# Neural-network predictions (not simulated directly)

When Nb3RbTe4O16 (P21/m) is calculated with ML-r²SCAN shifted to the HSE06 gap, the direct absorption onset at α = 10 μm⁻¹ is 4.4 eV.

We ran ML-r²SCAN+U shifted to the HSE06 gap on CrKP2O7 (P21/c) and found that its direct absorption onset at α = 10 μm⁻¹ is 6.2 eV.

When Sn2Ag4Mn3Cl6F13 (I-4m2) is calculated with ML-r²SCAN+U shifted to the HSE06 gap, the direct absorption onset at α = 10 μm⁻¹ is 5.0 eV.

When Ga3AlF6 (Fmmm) is calculated with ML-r²SCAN shifted to the HSE06 gap, the direct absorption onset at α = 10 μm⁻¹ is 3.0 eV.

When Rb3Ag6P3Se4S8 (Amm2) is calculated with ML-r²SCAN+rVV10 shifted to the HSE06 gap, the direct absorption onset at α = 10 μm⁻¹ is 3.5 eV.

When C12H16N2O12 (P-1) is calculated with ML-r²SCAN+rVV10 shifted to the HSE06 gap, the direct absorption onset at α = 10 μm⁻¹ is 4.8 eV.

When MnAl2Sb2P6O24 (R-3) is calculated with ML-r²SCAN+U shifted to the HSE06 gap, the direct absorption onset at α = 10 μm⁻¹ is 6.8 eV.

We ran ML-r²SCAN+rVV10 shifted to the HSE06 gap on Tl3Ce2NpSe6 (C2/m) and found that its direct absorption onset at α = 10 μm⁻¹ is 3.5 eV.

We ran ML-r²SCAN shifted to the HSE06 gap on Sr2LiIO6 (P21/c) and found that its direct absorption onset at α = 10 μm⁻¹ is 5.8 eV.

When V4Hf2O13 (P1) is calculated with ML-r²SCAN+U shifted to the HSE06 gap, the direct absorption onset at α = 10 μm⁻¹ is 2.8 eV.

When Hg2ZnSi2O7 (P-421m) is calculated with ML-r²SCAN shifted to the HSE06 gap, the direct absorption onset at α = 10 μm⁻¹ is 4.7 eV.

When Mg3PN (P4/mbm) is calculated with ML-r²SCAN shifted to the HSE06 gap, the direct absorption onset at α = 10 μm⁻¹ is 3.3 eV.

We ran ML-r²SCAN shifted to the HSE06 gap on barium potassium fluoride (BaK2F12) (P-43m) and found that its direct absorption onset at α = 10 μm⁻¹ is 3.9 eV.

We ran ML-r²SCAN+U shifted to the HSE06 gap on rubidium nickel plutonium oxide (Rb2NiPuO6) (I4/mmm) and found that its direct absorption onset at α = 10 μm⁻¹ is 1.9 eV.

We ran ML-r²SCAN+rVV10 shifted to the HSE06 gap on YInSe3 (R3m) and found that its direct absorption onset at α = 10 μm⁻¹ is 2.9 eV.

When Ge3H5N7O5 (P21) is calculated with ML-r²SCAN+rVV10 shifted to the HSE06 gap, the direct absorption onset at α = 10 μm⁻¹ is 6.3 eV.